Ag vacancy in SmAgO2 in R-3m (in the growth that favours it most) was studied in ML-r2SCAN with HSE06 band edges (remark: further charges may be stable), where its ΔH<sub>f</sub> (E<sub>F</sub> = E<sub>VBM</sub> + E<sub>g</sub>/2) equals 0.75 eV. Within ML-r2SCAN with HSE06 band edges, the As self-interstitial (As<sub>i</sub>) in Sr<sub>2</sub>GeAs<sub>4</sub> in I-42d (defect formation energy minimized over growth conditions) (remark: further charges may be stable) is found to have a ΔH<sub>f</sub> (E<sub>F</sub> = E<sub>VBM</sub> + E<sub>g</sub>/2) of 1.32 eV. Within ML-r2SCAN with HSE06 band edges, Si on Mg's site in MgSiO3 in Pnma (in the growth that favours it most) (remark: further charges may be stable) is found to have a ΔH<sub>f</sub> (E<sub>F</sub> = E<sub>VBM</sub> + E<sub>g</sub>/2) of 2.32 eV. H at an interstitial site (H<sub>i</sub>) in TiPtO<sub>3</sub> in C2/m (defect formation energy minimized over growth conditions) was studied in ML-r2SCAN+rVV10 with HSE06 band edges (remark: further charges may be stable), where its ΔH<sub>f</sub> (E<sub>F</sub> = E<sub>VBM</sub> + E<sub>g</sub>/2) equals 0.86 eV.